Properties predicted by machine learning for real and hypothetical materials.

When Ag2BeGeSe4 (space group I-4, #82) is calculated with ML-r²SCAN+rVV10, the directionally averaged lattice thermal conductivity κl at room temperature for a monoisotopic composition (Peierls–Boltzmann equation, r2SCAN) is 0.70 W/mK.